Machine-learning estimates, not calculations

Pm-3m YPt3 (110) deposited on P6/mmm ytterbium disilicide (11-20) by surrogate r²SCAN+rVV10 -> work of separation 3.79 J m⁻²
I4/mmm barium peroxide (001) deposited on Fd-3m magnesium indium sulfide (100) by surrogate r²SCAN+rVV10 -> work of separation 0.4 J m⁻²